Surrogate-model predictions

| Crystal | Space group | Case | Functional | Remark | Result |
|---|---|---|---|---|---|
| monoclinic ZrO2 | P2_1/c | N–O complex (N_O–O_i) | surrogate HSE06 | - | binding energy (positive if bound) for (N_O–O_i)³⁺ formed from N_O³⁺ + O_i⁰ 2.82 eV |
| zircon (ZrSiO4) | - | Ni–vacancy complex (NiSi–VO) | ML-HSE06 | shallow levels aren't counted | trap depth E_c − E_t (0/2-) 1.87 eV |
| BeO | P6_3mc | Cr_i diffusion, wurtzite, q = 0 | surrogate r²SCAN | - | migration barrier 1.21 eV |
| GaSb | - | Co_i diffusion, q = +1 | ML-estimated HSE06 | - | migration barrier 0.57 eV |